Rough figures, taken from calculations and perturbed at random

| formula | space group | system | method | remark | result |
|---|---|---|---|---|---|
| monoclinic HfO2 | - | titanium substituting for hafnium | approximate HSE06 | - | transition level above valence band (+1/0) 0.76 eV |
| hafnon, HfSiO4 | - | nearest-neighbor pair of P on the Si site and N in place of one O atom | approximate HSE06 | N_O–P_Si(-4) has rearranged away from the named sites; some electrons of N_O–P_Si(-4) may be the host's own | -2/-4 ionization level above the VBM 6.84 eV |
| corundum (Al2O3) | - | C substituting for O beside a C atom occupying an O site | approximate HSE06 | C_O–C_O(+8) may not be converged; C_O–C_O(+6) may not be converged; the host may rearrange around C_O–C_O(+8); a level of C_O–C_O may be missing | E(+8/+6) − E_VBM 0.3 eV |
| diamond | - | Mg_C-P_C pair | approximate HSE06 | - | transition level above valence band (0/-1) 3.15 eV |
| beta-Ga2O3 | C2/m | Li on Ga's site next to Zn on Ga's site | approximate HSE06 | - | transition level above valence band (-1/-2) 1.66 eV |